Lu2Ru2O7 [Fd-3m] / ML-HSE06 hybrid DFT / optical dielectric constant: 5.82
Na1 O8 Sb2 Sc3 [#164] / ML-HSE06, on the structure from r²SCAN / optical dielectric constant: 3.74
Cs2GeP2 [Ibam] / ML-r²SCAN and r²SCAN+rVV10 / optical dielectric constant: 5.30
Dy1 H3 O3 [#176] / ML-r2SCAN meta-GGA / optical dielectric constant: 3.17
Al2 La3 Mo3 N11 [#15] / ML-r2SCAN meta-GGA / optical dielectric constant: 6.66
ordered Cs0.5Rb1.5MgI4 [#45] / ML-HSE06 hybrid DFT / optical dielectric constant: 2.97
Ca1 O7 Ti2 Zn2 [#44] / ML-HSE06, on the structure from r²SCAN+U / optical dielectric constant: 4.24
Hf1 N2 Sr1 [#129] / ML-HSE06 hybrid DFT / optical dielectric constant: 5.67
YSbO4 [C222] / ML-r2SCAN meta-GGA / optical dielectric constant: 3.81
Cd1 Np1 Se8 V3 [#6] / ML-r²SCAN+U and HSE06 / optical dielectric constant: 10.0
Cr2SiSnCl6F6 [Cm] / ML-HSE06 hybrid DFT / optical dielectric constant: 2.71
Bi1 Fe1 O4 Sr1 [#11] / ML-HSE06, on the structure from r²SCAN+U / optical dielectric constant: 3.84
Ca3 Se4 Zn1 [#123] / ML-HSE06 hybrid DFT / optical dielectric constant: 5.86
SrLu8Hg3O16 [Fd-3m] / ML-r²SCANh / optical dielectric constant: 4.04
Ag2 O4 Sn1 Sr1 [#31] / ML-r2SCAN meta-GGA / electronic contribution to the dielectric constant from r2SCAN: 4.47
O8 Ra1 V2 Zr1 [#164] / ML-r2SCAN meta-GGA / optical dielectric constant: 3.61
Na3Au5S4 [P63/mmc] / ML-r2SCAN meta-GGA / electronic contribution to the dielectric constant from r2SCAN: 5.76
Ba2 Cl1 O3 Sc1 [#129] / ML-r2SCAN meta-GGA / electronic contribution to the dielectric constant from r2SCAN: 3.81
Ca2 Ge1 O4 [#11] / ML-r2SCAN meta-GGA / electronic contribution to the dielectric constant from r2SCAN: 3.06
B2 Ca3 O8 Pd1 [#12] / ML-HSE06 hybrid DFT / optical dielectric constant: 4.24
Be1 Ge1 S4 Zn2 [#121] / ML-r2SCAN meta-GGA / optical dielectric constant: 7.02
Rb7Li2Nb3S12 [P-31c] / ML-r²SCAN and r²SCAN+rVV10 / optical dielectric constant: 3.62
NaBaAsS3 [P21/c] / ML-r²SCAN and r²SCAN+rVV10 / optical dielectric constant: 4.83
Ag1 As12 Na3 O48 Zr8 [#167] / ML-HSE06 hybrid DFT / optical dielectric constant: 2.97